| crystal | space group | system | method | remark | result |
|---|---|---|---|---|---|
| TlSnSbCl6 | P3 | - | ML-r2SCAN+rVV10 | - | conduction-band effective mass 1.18 mₑ |
| tetragonal BaTiO$_{3}$(100) covered by Sc$_{2}$O$_{3}$(110) | - | - | ML-r2SCAN+rVV10 with HSE06 band edges | - | valence band offset of the film with respect to the substrate -0.40 eV |
| a-Al$_{0.54}$Na$_{0.46}$O$_{1.04}$ | - | - | ML-r²SCAN | a learned potential made the glass | total dielectric constant (electronic + ionic) 7.42 |
| Bi$_{2}$Te | #129 | - | ML-r2SCAN+rVV10 | - | bare plasma frequency ω$_{pl}$ 5.73 eV |
| Zr$_{2}$Ni(101)/MgF$_{2}$(110), coincidence cell 2 | - | - | ML-r2SCAN+rVV10 with HSE06 band edges | this method failed a lab check | E$_{c}$ − E$_{F}$ at the interface 2.15 eV |
| amorphous Ta60Y40 oxide | - | - | ML-r²SCAN | a learned potential made the glass | total dielectric constant (electronic + ionic) 19.1 |
| AlSb (aluminum antimonide) | #186 | Sb-on-Al antisite defect (Sb$_{Al}$) | ML-r2SCAN+rVV10 with HSE06 band edges | further charges may be stable | (0/+1) defect level above the top of the valence band 0.73 eV |
| BaGe$_{2}$N$_{2}$ | #87 | - | ML-r2SCAN and r2SCAN+rVV10 | - | optical dielectric constant 8.0 |
| a-Ti$_{0.46}$Al$_{0.39}$Hf$_{0.15}$O$_{1.8}$ | - | - | ML-r2SCAN+rVV10 | a learned potential made the glass | density 4.69 g cm⁻³ |
| CrO$_{3}$Ti | #1 | Ti–Cr antisite pair, charge: 0 | ML-r2SCAN+U | - | formation energy of a close antisite pair 0.09 eV |
| Ca5Ag3 on SiGe(001) | - | - | ML-r2SCAN with HSE06 band edges | this method failed a lab check | E$_{c}$ − E$_{F}$ at the interface 0.34 eV |
| Cu$_{9}$Ge$_{3}$SrZn$_{10}$ | #123 | - | ML-r2SCAN+rVV10 | - | estimated E$_{g}$ 0.00 eV |
| Hf$_{2}$PdTe$_{2}$ | #139 | - | ML-r²SCAN | - | B$_{0}$ 42.5 GPa |
| CF$_{6}$KMgSc | #13 | - | ML-r²SCAN | - | optical dielectric constant 2.12 |
| Pd(100)/SrMg$_{2}$Sb$_{2}$(0001) | - | - | ML-r2SCAN+rVV10 with HSE06 band edges | this method failed a lab check | E$_{c}$ − E$_{F}$ at the interface 0.58 eV |
| AlGeSe3 | P1 | - | ML-HSE06 with spin-orbit coupling where it matters, averaged at 300 K, over all directions | - | HSE06 mean hole effective mass m$_{h}$* 0.95 mₑ |
| CuGa$_{2}$La$_{8}$Mo | #131 | (113) surface | ML-r²SCAN | - | surface energy per unit area 0.85 J m-2 |
| In0.625Ga0.375As0.9375Sb0.0625/In0.875Ga0.125As0.6875P0.3125 on InP(001) | - | - | ML-HSE06 + spin-orbit coupling | this method failed a lab check | valence band offset of the first layer with respect to the second layer 0.18 eV |
| Hf3GeO8 | I-42m | Ga on Ge's site, in the growth that favours it most | ML-r2SCAN with HSE06 band edges | further charges may be stable | defect formation enthalpy with the Fermi energy at midgap -0.53 eV |
| V$_{3}$GaC | No. 63 | (130) facet | ML-r²SCAN | - | vacuum work function 4.57 eV |
| RaCa2O3 | Immm | Br on O's site | ML-HSE | further charges may be stable | (−1/0) defect level above the top of the valence band 4.36 eV |
| NbVIr2 | P4/mmm | - | ML-r²SCAN | - | bulk resistivity at room temperature 16.3 μΩ cm |
| Ag$_{2}$BaF$_{8}$Mg | #2 | - | ML-r²SCAN | without LO-TO splitting | highest Γ-point phonon frequency 490 cm⁻¹ |
| C$_{16}$H$_{18}$OSe | #2 | - | ML-r2SCAN+rVV10 | - | effective mass of holes 7.8 mₑ |
| MgGe2S5 | P-1 | Cu on Mg's site | ML-HSE | further charges may be stable | (−1/0) defect level above the top of the valence band 1.36 eV |
| LiOSn | #198 | - | ML-r²SCAN | - | B$_{0}$ 51.0 GPa |
| FeGa | Pnma | (100) surface | an ML model of the study of adsorption in HSE06+D4 (starting from r2SCAN's structures) | - | HSE06+D4 adsorption energy of hydrogen -0.35 eV |
| amorphous Hf51Ti40Si9 oxide | - | - | ML-r2SCAN+rVV10 | a learned potential made the glass | Young's modulus 129 GPa |
| crystalline Rh3Pt on amorphous Al2O3 | - | - | ML-r²SCAN | a learned potential made the glass; this method failed a lab check | gate electrode EWF 5.28 eV |
| CuK$_{2}$Po$_{2}$S$_{2}$V | #43 | - | ML-HSE | - | estimated E$_{g}$ 1.12 eV |
| Sc3Ni5GeP2 | P4mm | - | ML-r²SCAN | - | bare plasma frequency ω$_{pl}$ 3.21 eV |
| a-Si$_{0.38}$Ta$_{0.28}$Se$_{0.23}$As$_{0.11}$ | - | - | ML-r2SCAN+rVV10 | a learned potential made the glass | ΔE$_{form}$ -0.29 eV/atom |